Estimated by a model fitted to DFT

rutile TiO2 [P42/mnm], As substituting for Ti immediately neighbouring Zn on the Ti sublattice; ML-estimated HSE06; association energy for As_Ti(+1) + Zn_Ti(+1) → As_Ti–Zn_Ti(+2) 0.24 eV
silicon, nearest-neighbour pair of one Mn atom in an interstitial position and Al occupying one Si site; ML-estimated HSE06 (remark: shallow levels aren't counted); energy of the +1/0 transition above the valence band top 0.88 eV